Machine-learning estimates, not calculations

1. Gd2BiO2 (001)/PtCoO2 (01-12) stack: surrogate r²SCAN+rVV10 work of separation per unit area 3.4 J m-2
2. Re (10-11)/CsICl2 (01-12) stack: surrogate r²SCAN+rVV10 (remark: this method failed a lab check: work of separation) work of separation per unit area 2 J m-2
3. Cu6Sn5 (100)/TaTe2 (20-1) stack: surrogate r²SCAN+rVV10 work of separation per unit area 0.7 J m-2
4. I4/mmm In(001) on R-3c Fe2O3(01-12): surrogate r²SCAN+rVV10 (remark: this method failed a lab check: work of separation) work of separation per unit area 0.9 J m-2
5. Ni3Se2 (10-11)/LaCd (110) stack: surrogate r²SCAN+rVV10 work of separation per unit area 2 J m-2
6. antifluorite-structured Na2O (110) with a Pb (111) overlayer: surrogate r²SCAN+rVV10 (remark: this method failed a lab check: a work of adhesion's change between two substrates) interface separation energy 0.8 J m-2
7. InGaZnO4 (11-20)/GeS (100) stack: surrogate r²SCAN+rVV10 work of separation per unit area 0.7 J m-2
8. R-3m Bi4Se3(0001) on C2/c SrSiO3(10-1): surrogate r²SCAN+rVV10 (remark: this method failed a lab check: work of separation) work of separation per unit area 0.4 J m-2